{"formula": "ScPdAu", "sg": "I4mm", "xc": "ML-r2SCAN", "bulk elastic modulus [GPa]": 135}
{"formula": "Zr₂Ni₉Ir", "sg": "C2/m", "xc": "ML-r2SCAN", "bulk elastic modulus [GPa]": 208}
{"formula": "ScZr₅In₂", "sg": "Pbam", "xc": "ML-r2SCAN", "bulk elastic modulus [GPa]": 92}
{"formula": "Ba₃PaCrH₂S₈", "sg": "Pnnm", "xc": "ML-r2SCAN", "bulk elastic modulus [GPa]": 44.4}
{"formula": "NbMo₃B₂C₂", "sg": "Amm2", "xc": "ML-r2SCAN", "bulk elastic modulus [GPa]": 326}
{"formula": "Y₉Sc₃Te₁₀Se₂", "sg": "C2/m", "xc": "ML-r2SCAN", "bulk elastic modulus [GPa]": 64}
{"formula": "PaNi₂Al₃", "sg": "P6/mmm", "xc": "ML-r2SCAN", "bulk elastic modulus [GPa]": 143}
{"formula": "NbZnAg₅O₃F₄", "sg": "R3m", "xc": "ML-r2SCAN", "bulk elastic modulus [GPa]": 98}
{"formula": "BaLaGe₂", "sg": "Pmmn", "xc": "ML-r2SCAN", "bulk elastic modulus [GPa]": 43.7}
{"formula": "Mg₂RhPd", "sg": "P4/mmm", "xc": "ML-r2SCAN", "bulk elastic modulus [GPa]": 117}
{"formula": "Ni₆Ge₅O₁₄(CO₄)", "sg": "R3", "xc": "ML-r2SCAN+U", "bulk elastic modulus [GPa]": 181}
{"formula": "RuOs₂IrB₆", "sg": "Cm", "xc": "ML-r2SCAN", "bulk elastic modulus [GPa]": 317}
{"formula": "SrCa₂Ga₄", "sg": "Immm", "xc": "ML-r2SCAN", "bulk elastic modulus [GPa]": 41.8}
{"formula": "MgTaAl₂Cu₂Ir₂", "sg": "P6̄m2", "xc": "ML-r2SCAN", "bulk elastic modulus [GPa]": 175}
{"formula": "Ta₆Mo", "sg": "R3̄m", "xc": "ML-r2SCAN", "bulk elastic modulus [GPa]": 210}
{"formula": "Mn₂NiAs₂", "sg": "I4mm", "xc": "ML-r2SCAN", "bulk elastic modulus [GPa]": 81}
{"formula": "KSc₃Ti₅Hf₆N₁₅", "sg": "C2", "xc": "ML-PBEsol", "bulk elastic modulus [GPa]": 221}
{"formula": "Si₂Ag₂P₄CO₉", "sg": "R3m", "xc": "ML-r2SCAN", "bulk elastic modulus [GPa]": 43.6}
{"formula": "BGa₁₁O₂₄", "sg": "Immm", "xc": "ML-r2SCAN+U", "bulk elastic modulus [GPa]": 200}
{"formula": "PtPd₃", "sg": "C2/m", "xc": "ML-r2SCAN", "bulk elastic modulus [GPa]": 202}
{"formula": "YSc13GaCo4PtAu2", "sg": "P-3m1", "xc": "ML-r2SCAN", "bulk elastic modulus [GPa]": 83}
{"formula": "Ca₁₂Hf₁₅Mg₄Ti₅Ga₄", "sg": "P4/mmm", "xc": "ML-r2SCAN", "bulk elastic modulus [GPa]": 46.9}
{"formula": "ZnTiPa2O8", "sg": "C2/c", "xc": "ML-r2SCAN", "bulk elastic modulus [GPa]": 175}
{"formula": "Li₂CdGeSe₄", "sg": "Pc", "xc": "ML-r2SCAN", "bulk elastic modulus [GPa]": 33.6}